## AgAlS$_2$(102) surface (space group I-42d), from the bulk band edges
ML-DFT (r2SCAN) results
IP: 6.4 eV

## Ba$_3$ScSb$_3$(100) surface (space group P2$_1$/c), from the bulk band edges
ML-hybrid DFT (HSE06) results
IP: 4.0 eV

## Sr$_2$ZnSnO$_5$(110) surface (space group Cmc2$_1$), from the bulk band edges
ML-DFT (r2SCAN) results
IP: 5.2 eV

## Na$_2$NbO$_2$(BO$_3$) (space group Cmcm), (110) surface, from the bulk band edges
ML-hybrid DFT (HSE06) results
IP: 6.8 eV

## SrZr$_2$O$_5$(0001) surface (space group P-3), from the bulk band edges
ML-DFT (r2SCAN) results
IP: 4.9 eV

## Ba2InAlTe5 (space group Cmc21), (100) surface, from the bulk band edges
ML-hybrid DFT (HSE06) results
IP: 5.0 eV

## MoP$_2$S$_2$(01-13) surface (space group P3m1), from the bulk band edges
ML-hybrid DFT (HSE06) results
IP: 5.5 eV

## CdAuO$_2$(010) surface (space group P-1), from the bulk band edges
ML-DFT (r2SCAN) results
IP: 5.2 eV

## CsB3Se5 (space group P21), (001) surface, from the bulk band edges
ML-r2SCAN+rVV10 results
IP: 4.6 eV

## CaNiO$_3$(0001) surface (space group P6$_3$/mmc), from the bulk band edges
ML-r2SCAN+rVV10 results
IP: 6.4 eV

## SrB2O(OH)6·2H2O (space group P-1), (10-1) surface, from the bulk band edges
ML-r2SCAN+rVV10 results
IP: 6.2 eV

## RbK3O5N2 (space group Immm), (100) facet, from the bulk band edges
ML-DFT (r2SCAN) results
IP: 2.7 eV

## Ca$_8$ZnN$_6$(001) surface (space group P-1), from the bulk band edges
ML-hybrid DFT (HSE06) results
IP: 2.4 eV

## SrCaSc$_4$Te$_4$O$_4$(001) surface (space group P-1), from the bulk band edges
ML-hybrid DFT (HSE06) results
IP: 3.8 eV

## C$_9$H$_6$CoS$_6$O$_2$(100) surface (space group C2/m), from the bulk band edges
ML-r2SCAN+rVV10 results
IP: 4.8 eV

## ScAl$_3$O$_6$(10-1) surface (space group P-1), from the bulk band edges
ML-DFT (r2SCAN) results
IP: 7.0 eV